{"formula": "K4Cu3FeO8", "sg": "P2/m", "xc": "ML-r2SCANh", "magnetic moment per atom [μB/atom]": 0.00}
{"formula": "amorphous Al52Fe32Si16 oxynitride with 16% N", "xc": "ML-r2SCAN with HSE06's shift", "remark": "a learned potential made the glass; this method failed a lab check", "real part of the refractive index at 633 nm": 1.84}
{"formula": "Nb3MnB7", "sg": "Cmcm, no. 63", "xc": "ML-r2SCAN", "minimum unscreened plasma energy over polarizations [eV]": 3.2}
{"formula": "C10H11BrClSrO3", "sg": "P2_1, no. 4", "xc": "ML-r2SCAN+SOC", "spin splitting ΔEVB [meV]": 0.2}